- Sr10As2Se7 in C2/m, (310) surface: ML-r2SCAN meta-GGA surface energy per unit area 0.46 J m⁻²
- TiTaN2(10-14) in P6_3/mmc, hexagonal: ML-r2SCAN meta-GGA surface energy per unit area 2.07 J m⁻²
- ScGaAs2(001) in P4/nmm, tetragonal: ML-r2SCAN meta-GGA surface energy per unit area 0.51 J m⁻²
- AgRuC3S3 in P-1, (001) surface: ML-r2SCAN meta-GGA surface energy per unit area 0.18 J m⁻²
- Ba2Ag2S3(11-2) in C2/m, monoclinic: ML-r²SCAN+rVV10 surface energy per unit area 0.53 J m⁻²
- SnOsS(120) in P2_1/c, monoclinic: ML-r2SCAN meta-GGA surface energy per unit area 1.10 J m⁻²
- LiNpF6(100) in C2/m, monoclinic: ML-r²SCAN+U surface energy per unit area 0.19 J m⁻²
- Tb3Hf8Al5Sn3C4 in Cmcm, (010) surface: ML-r²SCAN+rVV10 surface energy per unit area 1.39 J m⁻²